Rough figures, taken from calculations and perturbed at random

crystal & system & method & (+1/0) charge transition level above the VBM [eV] \\
\hline
3C-silicon carbide & nearest-neighbor C$_\text{Si}$–H$_\text{i}$ pair & approximate DFT-HSE06 & 1.63 \\